YGa4Bi3Se12 (space group R32)
functional: ML-r2SCAN and r2SCAN+rVV10
ε_∞: 9

orthorhombic gallium zinc silicide (GaZn₂Si) (space group Pnma, No. 62), (211) slab
functional: ML-r²SCAN
surface energy σ: 0.7 J m-2

orthorhombic La-Mg-Zn compound LaMg₂Zn (space group Cmcm, No. 63)
functional: ML-GGA-PBEsol
shear modulus: 23 GPa

Ba4SiP4 (space group P-421c)
functional: ML-HSEsol
heat of formation: -1.1 eV per atom